Neural-network predictions for materials that may not exist:

| compound | symmetry | theory | remark | result |
|---|---|---|---|---|
| CoIr6In5 | Immm, #71 | ML-r²SCAN | - | spin polarization ratio at the Fermi level -5 % |
| Cs10NdGe2P11 | P3 | ML-r²SCAN | 4f levels left out | r²SCAN bandgap excluding SOC 1.30 eV |